Approximate values from a learned model for real and hypothetical materials (not calculations):

We ran ML-HSE06 on amorphous Si82Ta18 oxide (remark: a learned potential made the glass) and found that its estimated band gap E_g including band-tail states is 5.56 eV. When Eu2Cr2O7 (I4mm) is calculated with ML-r2SCAN+U, the plasma energy ħω_p is 0.91 eV. We ran ML-r2SCAN+rVV10 with HSE06 band edges on interstitial hydrogen (H_i) in Ag2Al2TeSe3 (C2) (defect formation energy minimized over growth conditions) (remark: further charges may be stable) and found that its formation energy with the Fermi level at midgap is 1.70 eV. When Y8CP6 (Fm-3m) is calculated with ML-r2SCAN, quasi-harmonic to first order, the r²SCAN orientation-averaged coefficient of linear thermal expansion at 300 K is 8.6 ppm/K. We ran ML-r²SCAN on Y2ScTaPt2 (C2/m) and found that its bulk modulus B_0 is 108 GPa. We ran ML-r²SCAN on the (110) facet of Mg2NbN3 (Cmc2_1) (from the bulk band edges) and found that its ionization energy is 4.85 eV. We ran ML-r2SCAN with HSE06's shift on amorphous Al92Zr8 oxide (remark: a learned potential made the glass; this method failed a lab check) and found that its estimated E_g (Tauc) is 5.69 eV. We ran ML-r²SCAN on Zr2AlN3 (I4/mmm) and found that its rigidity modulus is 161 GPa. When MgO(100) on SrAu2O4(110) is calculated with ML-r2SCAN+rVV10 with HSE06 band edges, the valence band offset ΔE_v (positive if lower in SrAu2O4) is -0.31 eV. We ran ML-r2SCAN with HSE06 band edges on O on Sb's site in Zr2Pt2GaSb (I-42d) (in the growth that favours it most) (remark: further charges may be stable) and found that its formation energy with the Fermi level at midgap is 4.92 eV. We ran ML-r2SCAN+rVV10 on K4HfSe4 (P4_2/nmc) and found that its heat of formation is -1.51 eV atom⁻¹. We ran ML-r²SCAN on Sr12Hf9Mo2O36 (Cmmm) and found that its estimated band gap is 2.40 eV.